# Estimates from a network trained on simulations for real and hypothetical materials (not calculations)

La<sub>0.5</sub>Bi<sub>0.5</sub>YO<sub>3</sub>/SrZrO<sub>3</sub> heterojunction on a (001) PbSnO<sub>3</sub> substrate by an ML model of a dielectric-dependent hybrid+SOC (remark: this method failed a lab check) => conduction band offset of the second layer with respect to the first layer 0.6 eV
Li<sub>3</sub>Y<sub>2</sub>GaN<sub>4</sub> (P-3m1) by ML-r2SCAN => estimated band gap 1.9 eV
O-terminated diamond (001)–TaC interface by ML-r2SCAN => interfacial energy γ -2.0 J/m²
AcPH3F (P21/c) by ML-r2SCAN+rVV10 => hole effective mass 1.0 mₑ